Calculated results with some random noise added

crystal & symmetry & case & functional & remark & result \\
\hline
crystalline InGaZnO4, with Ga and Zn ordered in rows & - & V_O vacancy & approximate HSE06 & - & +2/0 level, VBM-referenced 2.25 eV \\
Hf0.5Zr0.5O2 in hafnia's polar orthorhombic form, with Hf and Zr in alternate (001) planes & - & F occupying one O site in the first coordination shell of N substituting for O & approximate HSE06 & - & location of ε(0/-1) above the valence band edge 5.25 eV \\
monoclinic HfO2 & - & O vacancy paired with interstitial H & approximate HSE06 & the atom fills the vacancy & +3/+1 ionization level above the VBM 2.51 eV \\
silicon & - & one Pt atom in place of a host Si atom immediately neighbouring an interstitial F atom & approximate HSE06 & - & pair binding energy (Pt_Si(0) + F_i(-1) → Pt_Si–F_i(-1)) 0.37 eV \\
α-quartz SiO2 & - & nearest-neighbour pair of one B atom in place of a host Si atom and a single B atom replacing Si & approximate HSE06 & - & ε(-1/-2) − E_V 3.79 eV \\
InGaAs2 & P-4m2 & interstitial Ni, q = +1, ordered zinc-blende, unpaired electrons: 1 & approximate r2SCAN & The search reached its limit of time before it had tried every likely hop, so a lower path is likelier than usual & rate-limiting migration barrier (within the (0 0 1) plane) 0.04 eV \\
β-Si3N4 & - & Ge on Si's site next to interstitial H & approximate HSE06 & some electrons of Ge_Si–H_i(-3) may be the host's own & complex binding energy for total charge -3 -0.57 eV \\
hexagonal La2O3 & P-3m1 & Hf on La's site next to a vacancy of La & approximate HSE06 & - & fixed-charge binding energy for Hf_La(+1) + v_La(-3) → Hf_La–v_La(-2) 0.54 eV \\
cubic BN & - & Fe on B moving with a neighbouring V_B in charge state -3, unpaired electrons: 1 & approximate r2SCAN & - & migration energy (in all three dimensions) 4.64 eV \\
α-Al2O3 & R-3c & C on the O site next to a Ca_Al substitution & approximate HSE06 & C_O–Ca_Al(+5) may not be converged; the host may rearrange around C_O–Ca_Al(+3) & (+5/+3) level measured from the valence band maximum 1.77 eV \\
bulk 2H-WS2 & - & vacancy-mediated N_S (V_S partner) [+1] & approximate r2SCAN & - & rate-limiting migration barrier (within the (0 0 1) plane) 3.43 eV \\
hexagonal GaN & - & interstitial H atom next to Be substituting for Ga & approximate HSE06 & - & stabilization energy of the pair in Be_Ga(-1) + H_i(+1) → Be_Ga–H_i(0) 1.83 eV \\
4H-SiC & P63mc & complex of the Si monovacancy and substitutional Mg on the Si site at nearest-neighbour separation & approximate HSE06 & Mg_Si–v_Si(0) can rearrange into a lower defect; Mg_Si–v_Si can rearrange into a lower defect; v_Si can rearrange into a lower defect & binding energy with pair and constituents neutral 0.92 eV \\
zinc-blende GaAs & - & Cu on Ga's site next to Ga on As's site & approximate HSE06 & Cu_Ga–Ga_As can rearrange into a lower defect & thermodynamic charge transition level (-1/-2) from the valence band 0.86 eV \\
cubic In2O3 & - & 1NN complex of the F-on-O substitution with the C_O substitutional defect & approximate HSE06 & - & fixed-charge binding energy for C_O(+2) + F_O(+1) + 4 e⁻ → C_O–F_O(-1) 0.08 eV \\
monoclinic ZrO2 & - & Si_Zr substitution paired with an oxygen atom at an interstitial site & approximate HSE06 & - & neutral complex dissociation energy -0.08 eV \\